Machine-learning estimates, not calculations

ML-r²SCAN+rVV10 predicts that P63/mmc Ti2AlN(0001) on I4/mmm Pr2O2Te(101) (remark: this method failed a lab check: work of separation) has a work of separation of 1.6 J/m².
ML-r²SCAN+rVV10 predicts that P63/mmc Ti2AlC(0001) on P6/mmm LaCu2(0001) has a work of separation of 3.8 J/m².
ML-r²SCAN+rVV10 gives W2B(001) on ZnIn2Te4(100) (remark: this method failed a lab check: work of separation) a work of separation of 2.1 J/m².
ML-r²SCAN+rVV10 predicts that YbPd(111) on MnPt(101) has a work of separation of 2.8 J/m².
ML-r²SCAN+rVV10 predicts that LiZnP(110) on SrZrN2(10-14) has a work of separation of 0.9 J/m².
ML-r²SCAN+rVV10 predicts that AlAsO4(10-12) on CsAu(110) has a work of separation of 1.6 J/m².
ML-r²SCAN+rVV10 predicts that R32 Ni3S2(10-11) on Fm-3m MgO(100) (remark: this method failed a lab check: work of separation) has a work of separation of 0.8 J/m².
ML-r²SCAN+rVV10 predicts that Bi(0001) on AgAuF4(112) (remark: this method failed a lab check: work of separation) has a work of separation of 0.7 J/m².
ML-r²SCAN+rVV10 predicts that Au(111) on c-BN(111)A (remark: this method failed a lab check: work of separation) has a work of separation of 1.8 J/m².
ML-r²SCAN+rVV10 predicts that a film of Ca(001) on VC(110) (remark: this method has passed no lab check, and failed one on pairs that react) has a work of separation of 2.9 J/m².
ML-r²SCAN+rVV10 predicts that TbAsO4(100) on Zr3GeO8(103) has a work of separation of 1.3 J/m².
ML-r²SCAN+rVV10 gives P63/mmc Hf(10-10) on P63/mmc SrIn2P2(0001) (remark: this method failed a lab check: work of separation) a work of separation of 2.7 J/m².
ML-r²SCAN+rVV10 gives In2Ge2O7(010) on CaIn2P2(0001) a work of separation of 1.7 J/m².
ML-r²SCAN+rVV10 predicts that LaNi2(110) on V2C(110) has a work of separation of 3.8 J/m².
ML-r²SCAN+rVV10 gives WB2(0001) on Nb3Ge(100) a work of separation of 4.9 J/m².
ML-r²SCAN+rVV10 gives V(110) on NbC(110) (rock salt structure) (remark: this method has passed no lab check, and failed one on pairs that react) a work of separation of 5.3 J/m².
ML-r²SCAN+rVV10 predicts that P63/mmc NiSb(10-10) on Fm-3m LiCl(100) (remark: this method failed a lab check: work of separation) has a work of separation of 0.2 J/m².
ML-r²SCAN+rVV10 gives BeTe(110) on LiAlSi(100) a work of separation of 0.9 J/m².
ML-r²SCAN+rVV10 gives TaN(10-10) [P-62m] on TbTe(100) a work of separation of 2.3 J/m².
ML-r²SCAN+rVV10 predicts that I4/mmm In(101) on R-3m Ba2NF(10-14) (remark: this method failed a lab check: work of separation) has a work of separation of 1 J/m².
ML-r²SCAN+rVV10 gives Ti3AlC2(0001) on WS2(0001) (remark: this method failed a lab check: work of separation) a work of separation of 2.4 J/m².
ML-r²SCAN+rVV10 gives Au2O3(010) on rhombohedral LaAlO3(10-14) a work of separation of 2.6 J/m².
ML-r²SCAN+rVV10 gives CoPt(001) on Sr3Sn2O7(100) (remark: this method failed a lab check: work of separation) a work of separation of 0.8 J/m².
ML-r²SCAN+rVV10 predicts that TiN(100) on CuGaO2(01-12) (remark: this method failed a lab check: work of separation) has a work of separation of 1.9 J/m².
ML-r²SCAN+rVV10 gives a film of Be(0001) on B-terminated YB2(0001) (remark: this method has passed no lab check, and failed one on pairs that react) a work of separation of 4.3 J/m².
ML-r²SCAN+rVV10 gives a film of Tl(0001) on NbB(010) (remark: this method has passed no lab check, and failed one on pairs that react) a work of separation of 2.3 J/m².
ML-r²SCAN+rVV10 gives I4/mmm NbGa3(112) on Fd-3m YRh2(110) a work of separation of 3.3 J/m².
ML-r²SCAN+rVV10 predicts that a film of Pb(111) on rutile-structured GeO2(101) (remark: this method failed a lab check: a work of adhesion's change between two substrates) has a work of separation of 0.7 J/m².
ML-r²SCAN+rVV10 gives Ti3O(10-10) on Mo3Ge(100) a work of separation of 4.5 J/m².
ML-r²SCAN+rVV10 gives Mo(110) on SrO(100) (remark: this method failed a lab check: work of separation) a work of separation of 1.1 J/m².
ML-r²SCAN+rVV10 gives PtAl(110) on Cr3C2(100) a work of separation of 3.5 J/m².
ML-r²SCAN+rVV10 gives ScF3(110) on LiI(100) a work of separation of 0.5 J/m².